Task: estimate the ML-r²SCAN result for monoclinic NiPt₂Au (P2/m).
Answer: energy of formation -0.04 eV per atom

Task: estimate the ML-HSE06 result for rhombohedral LaZrTaO₆ (R3̄).
Answer: static permittivity 22.9

Q: What does ML-r²SCAN, from the Fermi surface give for tetragonal Co₂TaAl (P4/mmm)?
A: The mean plasma frequency is 4.11 eV.

Task: estimate the ML-r²SCAN result for the neutral point defect V_Pt in tetragonal Sc₂Pt₂₄Rh (I4/mmm) (Pt-rich growth conditions).
Answer: defect formation energy 0.46 eV

Q: What does ML-r²SCAN give for ZnP4 (P41212)?
A: The electronic permittivity is 13.4.

Q: What does ML-r²SCAN+U give for the (001) surface of Ni3OF5 (P21) (from the bulk band edges)?
A: The ionization potential is 7.17 eV.

Task: estimate the ML model of a learned potential result for amorphous Si53Sr34Al13 oxide.
Answer: density 3.18 g/cm³

Task: estimate the ML-r²SCAN result for a trigonal LaAlWO₆(0001) slab (P312) (from the bulk band edges).
Answer: ionization potential 4.77 eV

Q: What does ML-r²SCAN0 give for monoclinic Al₂InP₃O₁₂ (P2)?
A: The electronic permittivity is 2.36.

Q: What does an ML model of a learned potential give for amorphous Ti₀.₇₆Si₀.₂₄O₁.₀₂₁N₀.₆₅₃?
A: The density is 4.10 g/cm³.

Task: estimate the ML-r²SCAN with HSE06 band edges result for the point defect Hᵢ in orthorhombic Mg₂ZnSeS₂ (Cmc2₁) (growth conditions most conducive to defect formation) (remark: further charges may be stable).
Answer: formation energy with Fermi level in mid gap 1.89 eV

Task: estimate the ML-r²SCAN+rVV10 result for rhombohedral SmAm₄Se₅ (R3̄m) (remark: 4f levels left out).
Answer: estimated band gap 0.00 eV

Task: estimate the ML-r²SCAN+U result for tetragonal Sr₃WO₆ (P4₃).
Answer: energy of formation -2.99 eV per atom

Q: What does ML-r²SCAN+rVV10 give for InRhS3 (P21/m)?
A: The energy of formation is -0.62 eV per atom.

Q: What does ML-r²SCAN give for one gallium and one platinum atom with their lattice sites swapped in orthorhombic ScPtGa₂ (Cmcm) (charge: 0)?
A: The energy to exchange two nearby atoms is 1.23 eV.

Task: estimate the ML-r²SCAN+rVV10 result for bilayer AgNH₃Br (remark: this method failed a lab check).
Answer: work of separation 0.325 J/m²